Estimated by a model fitted to DFT

When Au(Si)-Mg(Si) in 4H-SiC is calculated with ML-predicted HSE06, the binding energy (positive if they attract) (between neutral defects) is 0.53 eV.
We ran ML-predicted HSE06 on Ge on Al's site next to N on O's site in θ-Al2O3 in C2/m and found that its binding energy (positive if they attract) (Ge_Al(-1) + N_O(-1) → Ge_Al–N_O(-2)) is -0.32 eV.
We ran ML-estimated HSE06 on Ga(Si)-Na(Si) in beta-Si3N4 in P6_3/m and found that its binding energy (positive if they attract) (between neutral defects) is 0.84 eV.
When Ge(Si)-Ni(i) in c-Si is calculated with ML-HSE06, the binding energy (positive if they attract) (Ge_Si(0) + Ni_i(0) → Ge_Si–Ni_i(0)) is -0.07 eV.
We ran ML-estimated HSE06 on Ga(As)-C(i) in ZB GaAs and found that its binding energy (positive if they attract) (between neutral defects) is 1.87 eV.
When Nb(In)-N(i) in InGaZnO4 in P2/m (long-range-ordered alloy) is calculated with ML-HSE06, the binding energy (positive if they attract) (Nb_In(+2) + N_i(+2) → Nb_In–N_i(+4)) is -1.3 eV.
When Al(Ga)-K(Ga) in wurtzite GaN in P6_3mc is calculated with surrogate HSE06, the binding energy (positive if they attract) (Al_Ga(0) + K_Ga(-1) → Al_Ga–K_Ga(-1)) is 0.23 eV.
When Ba(Hf)-V(Hf) in monoclinic HfO2 is calculated with estimated HSE06, the binding energy (positive if they attract) (Ba_Hf(-2) + v_Hf(0) → Ba_Hf–v_Hf(-2)) is 2.23 eV.